A fitted model's guesses for known or invented materials.

With ML-r2SCAN+U, we obtain for Lu5VCu6O18 (P-1) an electron effective mass m* of 2.6 m_e.
With ML-r²SCAN, we obtain for Sr6Hg3WI8O7 (P1) an electron effective mass m* of 1.4 m_e.
Calculations on Ca3(InO3)As (P63/mmc) with ML-r²SCAN yield an electron effective mass m* of 0.3 m_e.
Calculations on K2CeAg2S4 (C2/m) with ML-r2SCAN+rVV10 yield an electron effective mass m* of 30 m_e.
Calculations on SrAu2F8 (Pnnm) with ML-r²SCAN yield an electron effective mass m* of 5 m_e.
Calculations on Ga(SO4)F (C2/c) with ML-r²SCAN yield an electron effective mass m* of 0.5 m_e.
With ML-r²SCAN, we obtain for Sr2NiO4 (I-4) an electron effective mass m* of 4 m_e.
Calculations on CsKCoCl4 (P21/m) with ML-r2SCAN+U+rVV10 yield an electron effective mass m* of 33 m_e.
With ML-r²SCAN, we obtain for beta-ZrF4 an electron effective mass m* of 2.0 m_e.
With ML-r²SCAN, we obtain for Ba(NH2)2 (P21/c) an electron effective mass m* of 0.5 m_e.
Calculations on NiSc2Se4 (P31m) with ML-HSE06 yield an electron effective mass m* of 1.2 m_e.
Calculations on Ti3W(PO4)6 (R3) with ML-r2SCAN+U yield an electron effective mass m* of 15 m_e.
With ML-r²SCAN, we obtain for YbMg2H7 (P41212) an electron effective mass m* of 10 m_e.
Calculations on PrHo3Mg2Te6S2 (P1) with ML-r²SCAN yield an electron effective mass m* of 0.6 m_e.
With ML-r²SCAN, we obtain for Na2SrLi2ZnO4 (I4/mmm) an electron effective mass m* of 0.4 m_e.
Calculations on Cs12RbGe9P15 (P21/c) with ML-r2SCAN+rVV10 yield an electron effective mass m* of 1.6 m_e.